Estimates from a network trained on simulations for possibly hypothetical materials (not simulated directly):

Calculations on Ta₂GeN (No. 194) with ML-DFT-r2SCAN yield a compression modulus of 229 GPa.